Ta₂B₂S [R3̄m, No. 166] / ML-DFT (PBEsol) / electron-phonon resistivity at 300 K 20 micro-ohm cm
Co₄La₂As₅S [P4̄m2, No. 115] / ML-PBEsol + SOC / electron-phonon resistivity at 300 K 43 micro-ohm cm
Sn₃Zn₄Sc [I4/mmm, No. 139] / ML-r2SCAN meta-GGA / electron-phonon resistivity at 300 K 26 micro-ohm cm
Bi₉PPt₂₀Pb₇ [P6̄m2, No. 187] / ML-r2SCAN meta-GGA / electron-phonon resistivity at 300 K 57 micro-ohm cm